YPd₉Ga₂ (P-3)
functional: ML-r2SCAN
bulk modulus B: 155 GPa

Lu₁₂Al₃BiO₂₄ (R-3)
functional: ML-r2SCAN+rVV10
bulk modulus B: 171 GPa